Task: estimate the ML-r²SCAN, against HSE06's band edges result for Fᵢ in Si₇GeO₁₆ (Immm, No. 71).
Answer: deepest defect level measured from the nearest band edge 2.3 eV

Q: What does ML-r2SCAN give for Y4InSnN (Cmcm)?
A: The ρλ product along the best axis is 118 ×10⁻¹⁶ Ω m².